# Learned estimates of DFT results for possibly hypothetical materials (not simulated directly)

With ML-r2SCAN with spin–orbit coupling, we obtain for C6H4Cl3KN2O3 in No. 11 a valence-band spin splitting of 0.0 meV.
Calculations on Sc3TmO6 in R-3 with ML-DFT (r2SCAN) yield a birefringence δ of 0.02.